Machine-learning estimates for possibly hypothetical materials:

ML-r2SCAN + spin-orbit coupling run on monoclinic SmC2BrO6 (C2/c) finished: spin splitting of the valence band = 0.00 meV
ML-HSE06 hybrid DFT run on tetragonal Ag2MgGeS4 (I-42m), (101)-oriented surface, from the bulk band edges finished: electron affinity (EA) = 4.25 eV
ML-r2SCAN+rVV10 run on monoclinic Rb2MnBi2Te7 (C2/m) finished: energy offset between the first and second valence bands = 0.095 eV
ML-r2SCAN meta-GGA run on triclinic ScWO3 (P-1) finished: specific heat at constant volume at 298 K = 0.344 J g⁻¹ K⁻¹
ML-r2SCAN meta-GGA run on orthorhombic Zr3Ir4Si4 (Immm) finished: B/G = 1.97
ML-r2SCAN shifted to the HSE06 gap run on MgSi3O9 (Cc) finished: direct absorption onset at α = 10 μm⁻¹ = 7.32 eV
ML-HSE06 hybrid DFT run on tetragonal LiInBa2O4 (I4/mmm) finished: estimated minimum direct energy gap = 3.72 eV
ML-r2SCAN meta-GGA run on tetragonal MgAlIrGe2 (I-4m2) finished: lowest plasmon energy = 17.8 eV
ML-r2SCAN+rVV10 run on amorphous Ge0.33Zn0.31Ti0.27Si0.09O1.69 (remark: a learned potential made the glass) finished: average cation coordination number = 4.55
ML-r2SCAN+rVV10 and r2SCAN run on Ca4Cl7F (P-3m1) finished: electron polaron binding energy Ep = 144 meV
ML-r2SCAN meta-GGA run on orthorhombic Cu2Zn2Al (Pmmn) finished: −ε1/ε2 at 633 nm = 1.01
ML-r2SCAN+rVV10 shifted to the HSE06 gap run on tetragonal GeSnS2 (P4/nmm) finished: theoretical maximum power conversion efficiency of a 0.5 μm thick solar cell from direct absorption = 17.6 %
ML-r2SCAN meta-GGA run on Ti5PuHg4 (R-3m), neutral Pu vacancy, Pu-rich finished: unrelaxed defect formation energy = 2.73 eV
ML-r2SCAN+U+rVV10 run on trigonal NaCoGaF6 (P-31c) finished: elastic anisotropy index Aᵁ = 1.03
ML-r2SCAN meta-GGA run on orthorhombic CeNbCoB6 (Imm2) finished: absolute spin polarisation at the Fermi level = 0.4 %
ML-r2SCAN meta-GGA run on monoclinic CsTlF2 (C2/m) finished: Froehlich coupling parameter of the electron polaron = 4.6